Machine-learning estimates, not calculations

{"formula": "GaN", "case": "defect pair of a Cd atom occupying a Ga lattice site and an Y atom occupying a Ga lattice site", "xc": "estimated DFT-HSE06", "binding energy (positive if they attract) (Cd_Ga(+1) + Y_Ga(0) → Cd_Ga–Y_Ga(+1)) [eV]": 0.05}
{"formula": "Si", "case": "defect pair of Bi on a lattice site and interstitial Fe", "xc": "surrogate DFT-HSE06", "binding energy (positive if they attract) (between neutral defects) [eV]": 0.09}
{"formula": "HfO2", "sg": "Pca21", "case": "Br on O's site next to W on Hf's site", "xc": "ML-estimated DFT-HSE06", "binding energy (positive if they attract) (Fermi level at the conduction band's bottom) [eV]": 0.92}
{"formula": "bixbyite In2O3", "case": "defect pair of interstitial Co and interstitial Mn", "xc": "ML-predicted DFT-HSE06", "binding energy (positive if they attract) (Fermi level at mid-gap) [eV]": -1.08}